crystal & space group & system & method & 50% thermal conductivity accumulation frequency [1/cm] \\
\hline
La$_{4}$P$_{4}$Se$_{9}$O$_{3}$ & P1 & at 300 kelvin & ML-r2SCAN meta-GGA & 28.0 \\
Y$_{2}$SeS$_{2}$ & P2$_{1}$/c & at 300 kelvin & ML-r2SCAN meta-GGA & 50.1 \\
Ba$_{3}$Ca$_{4}$O$_{7}$ & Immm & at 300 kelvin & ML-r2SCAN meta-GGA & 64.3 \\
SbTlS & C2/m & at 300 kelvin & ML-r²SCAN+rVV10 & 28.0 \\
Sc$_{2}$GaSbO$_{7}$ & R3m & at 300 kelvin & ML-r2SCAN meta-GGA & 73.7 \\
Cs2Ca2TeO6 & C2/m & at 300 K & ML-r2SCAN meta-GGA & 55.9 \\
Cu$_{3}$Ge$_{4}$O$_{10}$(OH)$_{2}$ & P-1 & at 300 kelvin & ML-r²SCAN+U & 57.8 \\
NiSrCu2O4 & Amm2 & at 300 K & ML-r2SCAN meta-GGA & 65.3 \\
CrNbO$_{3}$ & R-3 & at 300 kelvin & ML-r²SCAN+U & 80.3 \\
NiUO4 & Cmmm & at 300 K & ML-r²SCAN+U & 73.0 \\
ordered SnSe$_{0.5}$Te$_{0.5}$ & P2$_{1}$/m & at 300 kelvin & ML-r²SCAN+rVV10 & 36.9 \\
BaSr$_{2}$Dy$_{6}$S$_{12}$ & R-3c & at 300 kelvin & ML-r²SCAN+rVV10 & 36.9 \\
KZrAsOsSe$_{3}$ & P2$_{1}$ & at 300 kelvin & ML-r2SCAN meta-GGA & 39.8 \\
HfNBr & R-3m & at 300 kelvin & ML-r²SCAN+rVV10 & 67.7 \\
ZnSbPO$_{6}$ & Pmn2$_{1}$ & at 300 kelvin & ML-r2SCAN meta-GGA & 64.6 \\
breathing pyrochlore LiGaCr$_{4}$S$_{8}$ & - & at 300 kelvin & ML-r2SCAN meta-GGA & 59.0 \\
SrNbIn7W8O34 & P21/c & at 300 K & ML-r2SCAN meta-GGA & 51.6 \\
Mn7CrO16 & P2/m & at 300 K & ML-r²SCAN+U & 118 \\
Y$_{2}$Si$_{3}$W$_{3}$O$_{18}$ & C2/c & at 300 kelvin & ML-r2SCAN meta-GGA & 46.4 \\
Ba$_{2}$MgBeS$_{4}$ & P-43m & at 300 kelvin & ML-r2SCAN meta-GGA & 46.3 \\
RbCuO & Cmcm & at 300 kelvin & ML-r²SCAN+rVV10 & 45.9 \\
CdInSbS & R3m & at 300 kelvin & ML-r²SCAN+rVV10 & 30.0 \\
K$_{2}$PdSi$_{5}$S$_{12}$ & P4/mbm & at 300 kelvin & ML-r2SCAN meta-GGA & 64.1 \\
Mg$_{6}$ZrS$_{8}$ & Fm-3m & at 300 kelvin & ML-r2SCAN meta-GGA & 77.4 \\